ML-r2SCAN gives SrLaCu₄ [F4̄3m] a reflectance at 450 nm of 50.7 %.

ML-r2SCAN predicts that CaAl2ZnHgPdAu [Pmmm] has a reflectance at 450 nm of 59.1 %.

ML-r2SCAN gives CaSc₂Te₂ [P4/mbm] a reflectance at 450 nm of 28.7 %.

ML-r2SCAN gives MgNi₆Rh₅ [Immm] a reflectance at 450 nm of 66.8 %.

ML-r2SCAN gives Ga6SnTe2 [P-62m] a reflectance at 450 nm of 73.7 %.

ML-r2SCAN predicts that Co₂AuGe₄ [R3̄m] has a reflectance at 450 nm of 48.9 %.

ML-r2SCAN predicts that CaIn₄Al₂ [Fddd] has a reflectance at 450 nm of 75.6 %.

ML-r2SCAN predicts that YAl4Ge2 [P4/mmm] has a reflectance at 450 nm of 67.1 %.

ML-r²SCAN+rVV10 gives Sb2Nb3S6 [R32] a reflectance at 450 nm of 38.7 %.

ML-r2SCAN gives CeCu₂LiP₂ [P3̄m1] a reflectance at 450 nm of 41.1 %.

ML-r2SCAN gives In₂Zn₅Nb [Pbam] a reflectance at 450 nm of 58.7 %.

ML-r²SCAN+rVV10 predicts that Y₈GeP₃Te₄ [R3̄m] has a reflectance at 450 nm of 30.0 %.

ML-r2SCAN gives NbAu12Al3 [P4/mmm] a reflectance at 450 nm of 54.7 %.

ML-r2SCAN gives Ni₆Sb₂Bi [P6̄2m] a reflectance at 450 nm of 44.3 %.

ML-r2SCAN predicts that Se3Ga4In4 [Immm] has a reflectance at 450 nm of 61.8 %.

ML-r2SCAN gives Nb₄GeC₂P [P6̄m2] a reflectance at 450 nm of 49.4 %.

ML-r2SCAN predicts that La4Hf2SnGe2Ru6 [P4/mbm] has a reflectance at 450 nm of 47.1 %.

ML-r2SCAN gives Ti₃Nb₂Ga [P6₃/mmc] a reflectance at 450 nm of 54.7 %.

ML-r2SCAN predicts that LaPd₃P [Cm] has a reflectance at 450 nm of 44.2 %.

ML-r2SCAN gives CaCuAl [P4/nmm] a reflectance at 450 nm of 61.4 %.

ML-r2SCAN predicts that Ni2Ir3Pt3 [Pmmm] has a reflectance at 450 nm of 72.0 %.

ML-r2SCAN gives Nb₆GaSn [Amm2] a reflectance at 450 nm of 53.2 %.

ML-r2SCAN predicts that Hf₄CoSi₂N [P3̄m1] has a reflectance at 450 nm of 46.5 %.

ML-r2SCAN gives Mg8RhNi2 [Immm] a reflectance at 450 nm of 60.1 %.